None of the values below was calculated or measured; each is a machine-learned estimate of what the named method would yield. Some random noise has been added.

Within the ML-estimated r2SCAN meta-GGA approximation, the segregation energy for P on the Si sublattice at the interface that silicon (001) forms with niobium digermanide (CrSi2 type) (remark: an idealized interface) takes the value -0.62 eV.
The dopant segregation energy that ML-estimated r2SCAN meta-GGA assigns to an interface between Ni3Sn4 and germanium (110) containing the P-on-Ge substitution (remark: an idealized interface) is -1.2 eV.
With ML-estimated r2SCAN meta-GGA, the minimum segregation energy (interface minus semiconductor interior, at the most favourable site) for a single Ga atom replacing Si in the interfacial region of lanthanum monogermanide/silicon (110) (remark: an idealized interface) is -1.3 eV.
For the dopant segregation energy (best interface site relative to the semiconductor interior, negative if the interface is preferred) for Sn substituting for Si at the buried interface of Hf3Si2-covered silicon (001) (remark: an idealized interface), the ML-estimated r2SCAN meta-GGA value is about -0.36 eV.
The table lists the ML-estimated r2SCAN meta-GGA interfacial segregation energy (energy at the preferred interface site, taking the semiconductor interior as zero) for substitutional Be at the interface between ditantalum silicide and silicon (001) (remark: an idealized interface) as about -2.16 eV.
Based on ML-estimated r2SCAN meta-GGA, the segregation energy (negative when the best interface site is more stable than a site inside the semiconductor) for the Ta2Co/silicon (001) heterointerface hosting a substitutional Bi atom (remark: an idealized interface) is estimated at -1.3 eV.
For the best-site segregation energy of the Sc_i defect at an interface site in the Hf5Ge3/silicon (111) stack (remark: an idealized interface), ML-estimated r2SCAN meta-GGA yields -3.22 eV.
Entry for the Hf5Si3 (Mn5Si3 type)/silicon (111) heterointerface hosting B at an interstitial site (remark: an idealized interface): ML-estimated r2SCAN meta-GGA dopant segregation energy (positive if the dopant prefers the semiconductor interior to every interface site) = -2.84 eV.
